Estimated by a model fitted to DFT

ML-predicted HSE06 gives a complex of a Bi_C substitution and an O atom at an interstitial site in 3C-SiC in F-43m (remark: shallow levels aren't counted) a transition level above valence band (+2/+1) of 0.26 eV.